Compound, Space group, Method, Optical constant n at 589 nm
Cd₃Ag₁₂BiPb₂Br₁₉, "C2/c, monoclinic", ML-r2SCAN+rVV10 shifted to the HSE06 gap, 2.49
Mg₂GeO₄, "Fddd, orthorhombic", ML-r2SCAN shifted to the HSE06 gap, 1.74
C₁₅H₉Br₃P₂O₄S, "P-1, triclinic", ML-r2SCAN+rVV10 shifted to the HSE06 gap, 1.88
LiCuTe, "F-43m, cubic", ML-r2SCAN shifted to the HSE06 gap with spin–orbit coupling, 3.29
V6Ga2P4W3O32, P21/c, ML-r2SCAN+U shifted to the HSE06 gap, 2.11
ZrP₂Se₆, "R3, rhombohedral", ML-r2SCAN+rVV10 shifted to the HSE06 gap, 3.23
KBiZnF6, P-31c, ML-r2SCAN shifted to the HSE06 gap with spin–orbit coupling, 1.57
AlZn3W2O10, I-42d, ML-r2SCAN+U shifted to the HSE06 gap, 2.22